Compound & Symmetry & System & Theory & Remark & Result \\
\hline
Cs4Mo4(TeO4)(SeO4)7 & P3 & - & ML-r2SCAN+U & - & estimated band gap 2.72 eV \\
PtTe contact to β-Ga2O3(001) & - & - & ML-r2SCAN & - & interface energy E_int 1.34 J/m^2 \\
cubic CaF2(111) on an anti-Ruddlesden-Popper Ca4P2O(001) substrate & - & - & ML-r2SCAN+rVV10 with HSE06 band edges & - & valence band offset E_v(film) − E_v(substrate) -5.99 eV \\
amorphous Hf61Mg33Al6 oxide & - & - & ML-r2SCAN with HSE06's shift & a learned potential made the glass; this method failed a lab check & estimated Tauc-plot optical bandgap 5.61 eV \\
Ag3PS4 & Pmn2_1 & (010) surface & ML-r2SCAN+rVV10 & - & ionization potential (IP) 5.67 eV \\
α-Al(110) on top of trigonal TiS2(0001) & - & - & ML-r2SCAN+rVV10 with HSE06 band edges & this method failed a lab check & E_c − E_F at the interface 0.26 eV \\
Ta26Nb13Ni6 & Pmm2 & (122) surface & ML-r2SCAN & - & H adsorption energy (r2SCAN) -1.18 eV \\
SrPt4Sn12 & Im-3 & pair of Sn_Pt and Pt_Sn antisite defects, charge: 0 & ML-r2SCAN & - & defect formation energy E_form of a closely spaced antisite pair 1.93 eV \\
LiSiN & P63/mmc & - & ML-r2SCAN & - & shear elastic modulus 78 GPa \\
orthorhombic Nb2B3(010) on top of cubic CaSe(100) & - & - & ML-r2SCAN+rVV10 & this method failed a lab check & ideal work of separation (W_sep) 1.26 J/m^2 \\
Sr3Mg3In14Si3 & C2/m & - & ML-r2SCAN & - & ω_p 4.11 eV \\
glassy niobium-indium-selenium-sulfur (33 at.% Nb, 14 at.% In, 35 at.% Se and 18 at.% S) & - & - & ML-r2SCAN+rVV10 & a learned potential made the glass & energy of formation -0.67 eV per atom \\
WC-type MoP(10-11) on top of orthorhombic InS(101) & - & - & ML-r2SCAN+rVV10 with HSE06 band edges & this method failed a lab check & E_c − E_F at the interface 0.55 eV \\
BiAuMo2O8 & P-4n2 & - & ML-r2SCAN+rVV10 & - & electron effective mass 1.93 m0 \\
Ti2AlN contact to Cd2SeTe(110) & - & - & ML-r2SCAN with HSE06 band edges & this method failed a lab check & E_c − E_F at the interface -0.30 eV \\
FeB4 contact to c-BN(001) & - & - & ML-r2SCAN with HSE06 band edges & this method failed a lab check & E_c − E_F at the interface 2.92 eV \\
Ba2TiVCl5F5 & P-1 & at 300 K & ML-r2SCAN+U & - & lattice thermal conductivity κ_l in the absence of isotopic disorder 1.22 W/mK \\
Sc10Co3P2Pb2 & C222 & - & ML-PBEsol & - & formation energy per atom -0.68 eV per atom \\
Sr3Mn2FeO9 & R-3m & - & ML-HSE06 & - & estimated band gap 0.00 eV \\
R-3m RbNdO2(10-14) on P63/mmc MoSe2(0001) & - & - & ML-r2SCAN+rVV10 & this method failed a lab check & ideal work of separation (W_sep) 0.38 J/m^2 \\
CsKZnSbP & I4_122 & temperature: 300 & ML-r2SCAN & - & average LTC at 300 K excluding isotope scattering, from r2SCAN Boltzmann transport calculations 0.91 W/mK \\
scheelite-type LiYbF4 & - & antisite lithium on the fluorine sublattice & ML-HSE06 & further charges may be stable & (-/0) charge transition level above the VBM 6.31 eV \\
B12H13N3O4S & P-1 & - & ML-r2SCAN+rVV10 & - & electron effective mass 7.3 m0 \\
Cs3YSc2S6 & C2/m & - & ML-HSE06 & - & estimated band gap 2.80 eV \\
Ti8Zn4Si3Au21 & R-3m & - & ML-r2SCAN & - & bulk modulus B 144 GPa \\
Ba3As14 & P2_1/c & tin-for-arsenic substitution & ML-r2SCAN+rVV10 with HSE06 band edges & further charges may be stable & (-/0) charge transition level above the VBM 0.35 eV \\
SnCuOSe & P4/nmm & - & ML-PBEsol & - & bulk modulus B 61 GPa \\
Eu on 3C-SiC(110) & - & - & ML-r2SCAN with HSE06 band edges & this method failed a lab check & E_c − E_F at the interface 0.65 eV \\
Li2ScHfN3 & P21/c & (210) surface & an ML model of the study of adsorption in HSE06+D4 (starting from r2SCAN+rVV10's structures) & - & energy change on oxygen adsorption using the HSE06 hybrid functional with Grimme's D4 dispersion 0.69 eV \\
LaZn11Cu2Pd4 & I4mm & - & ML-r2SCAN, from the Fermi surface & - & mean plasma frequency 4.90 eV \\
glassy Si16.7La15.9Al4.7Sc1.6O50.8N10.4 & - & - & an ML model of a learned potential & - & density 4.49 g/cm^3 \\
Ba2ZnUS6 & Fm-3m & (110) surface & an ML model of the study of adsorption in HSE06 (starting from r2SCAN's structures) & - & E_ads(H) from HSE06 -0.38 eV \\